1L-WS2 in contact with Cr(100) / ML-r2SCAN+rVV10 with HSE06 band edges (remark: this method failed a lab check) / electron barrier 0.81 eV